Estimated by a model fitted to DFT

ML-r2SCAN+rVV10 run on HfGe2(010) covered by Au(100) finished: interface separation energy = 2.71 J m⁻²